Q: What does ML-r²SCAN give for Ca8CdAl2 (C2/m)?
A: The shear modulus is 16 GPa.